# Machine-learning estimates

We ran ML-HSE06 + SOC on Al0.125Ga0.875As/AlAs on GaSb(001) (remark: this method failed a lab check) and found that its conduction band lineup (AlAs measured from Al₀.₁₂₅Ga₀.₈₇₅As) is 0.47 eV.
We ran ML-r2SCAN+rVV10 on melt-quenched amorphous Hf₂₆.₆Zr₅.₁La₂O₆₆.₃ (remark: a learned potential made the glass) and found that its modulus of elasticity in tension is 143 GPa.
When W on Nb's site in BaNbSbO6 [P-31c] is calculated with ML-HSE (remark: further charges may be stable), the transition level ε(0/-) measured from the VBM is 4.01 eV.
We ran an ML model of a dielectric-dependent hybrid + SOC on β-Al₁.₂₅In₀.₂₅Ga₀.₅O₃/β-Al₁.₅Ga₀.₅O₃ on β-Al₀.₂₅In₀.₂₅Ga₁.₅O₃(001) (remark: this method failed a lab check) and found that its conduction band lineup (β-Al₁.₅Ga₀.₅O₃ measured from β-Al₁.₂₅In₀.₂₅Ga₀.₅O₃) is 0.55 eV.
When single-layer WS₂ in contact with TiN(100) is calculated with ML-r2SCAN+rVV10, the unrelaxed work of adhesion is 0.66 J/m².
When MoO₃(100) with a NiWO₄(120) overlayer is calculated with ML-r2SCAN+rVV10 with HSE06 band edges, the valence band lineup (NiWO₄ measured from MoO₃) is 1.84 eV.
When AuPb2 on Ge(110) is calculated with ML-r2SCAN with HSE06 band edges (remark: this method failed a lab check), the n-type Schottky barrier is 0.68 eV.
We ran ML-r²SCAN on amorphous Si89Y7Al4 oxynitride with 14% N (remark: a learned potential made the glass) and found that its estimated energy gap including band tails is 3.95 eV.
When melt-quenched amorphous niobium-tellurium-sulfur (18 at.% Nb, 27 at.% Te and 55 at.% S) is calculated with ML-r²SCAN (remark: a learned potential made the glass), the zero-frequency dielectric constant is 18.1.
When Co/Sn site exchange in YCoSn [P6₃/mmc] (charge: 0) is calculated with ML-r²SCAN, the swap energy ΔE_swap for two nearby atoms is 1.60 eV.
When Br in Pd at 800 K is calculated with ML-r²SCAN, the GB segregation free energy is -0.73 eV.
When V₆Rh₅Co [Immm] is calculated with ML-r²SCAN, the ΔEf is -0.36 eV per atom.
When the Be₃Al₂Te₆ (201̄) surface [C2] is calculated with ML-r2SCAN+rVV10, the ionization potential is 5.49 eV.
We ran ML-r2SCAN+rVV10 on a hexagonal ZnS(101̄0) [4H polytype]/Ag₂ZnSnS₄(001) junction (remark: this method failed a lab check) and found that its interfacial work of separation is 0.58 J/m².
When single-layer SnSe₂ in contact with In(101) is calculated with ML-r2SCAN+rVV10 with HSE06 band edges (remark: this method failed a lab check), the n-type Schottky barrier is 0.03 eV.
When Na₂Ca₂TiS₅ [C2/m] is calculated with ML-r²SCAN, the r2SCAN electronic dielectric constant is 6.24.